Estimates from a network trained on simulations for materials that may not exist (not first-principles results).

We ran ML-r2SCAN+rVV10 on Cs2KTaO4(011) [Fddd, No. 70] and found that its surface energy σ is 0.33 J m⁻². When the (001) surface of LaBi15Br48 [Cm] is calculated with ML-r2SCAN+rVV10, the surface energy σ is 0.13 J m⁻².